This document contains no calculations or measurements, only machine-learned estimates of what each named method would give. Some random noise has been added.

In the case of the Cu (001)/SnO (001) interface after the addition of a sheet density of 8.7e14 C atoms per cm² (remark: not checked against measurements), the relaxed separation energy per unit area from surrogate DFT (r2SCAN) is about 0.2 J/m2.
If you need the relaxed work of separation for bixbyite-structured In$_2$O$_3$ (110) coated with Rh (001), with 0.89 ML of C at the boundary (remark: not checked against measurements), surrogate DFT (r2SCAN) gives 1.2 J/m2.
For the H–Ru complex (H_F–Ru_Ca) in fluorite CaF2, surrogate hybrid DFT (HSE06) gives the binding energy (positive if they attract) (between neutral defects) as 5.6 eV.
We consider the (F_As–Li_i) defect complex in aluminum arsenide, for which the surrogate hybrid DFT (HSE06) binding energy E_b for neutral defects (energy cost of separating the pair) is 0.9 eV.
